Estimates, from a fitted model

Columns: ML-estimated fundamental band gap [eV]; ML-estimated Young's modulus [GPa]
La<sub>3</sub>SiCuS<sub>7</sub>: 2.63 90
Al2In2FeN5: 1.83 220
KAlS2: 4.48 31
O<sub>0.99</sub>Rh<sub>0.01</sub>: 3.10 13
GeH6C2S: 4.96 11
Ca1.5Sr1.5Ru2O7: 0.29 160
CdS0.08Se0.92 (P63mc): 1.77 43
tripotassium phosphate (Pmn2<sub>1</sub>, No. 31): 6.09 42
Ba<sub>3</sub>Se<sub>3</sub>HO<sub>8</sub>: 4.35 54
SrHf<sub>3</sub>Ta<sub>4</sub>GeO<sub>19</sub>: 4.54 160
Na<sub>4</sub>Nb<sub>3</sub>FeTe<sub>2</sub>Se<sub>15</sub>: 1.11 31
Ir<sub>0.91</sub>Se<sub>1.88</sub>S<sub>0.12</sub>: 0.77 120
Ag<sub>0.25</sub>Cu<sub>0.75</sub>ScP<sub>2</sub>S<sub>6</sub>: 2.00 43
Sn<sub>2</sub>SbS<sub>1.68</sub>Se<sub>0.32</sub>I<sub>3</sub>: 1.57 25
HgRu2O4: 0.64 120
ordered Na<sub>0.5</sub>Cs<sub>1.5</sub>S (Fd-3m, No. 227): 3.17 20
Rb<sub>5</sub>Eu<sub>3</sub>Fe<sub>2</sub>Ge<sub>3</sub>S<sub>16</sub>: 1.54 36
Cs3Bi1.21Sb0.79Br9: 2.40 18
CsSrAsO<sub>4</sub> (Pnma, No. 62): 5.33 63
InKO<sub>2</sub> (indium potassium oxide) (R-3m, No. 166): 3.86 140
K<sub>0.08</sub>Na<sub>1.92</sub>CuSbS<sub>3</sub>: 1.83 34
Ba<sub>0.97</sub>Mg<sub>0.03</sub>Fe<sub>2</sub>Se<sub>3</sub> (barium magnesium iron selenide): 0.23 41
RbGaCo<sub>2</sub>O<sub>5</sub> (rubidium gallium cobalt oxide): 1.61 120
NaTbSe4: 1.62 48